Machine-learning estimates, not calculations

Iodine hopping between interstitial positions in α-quartz SiO$_2$ (q=+1) was studied in ML-estimated r2SCAN meta-GGA, where its migration barrier equals 0.5 eV.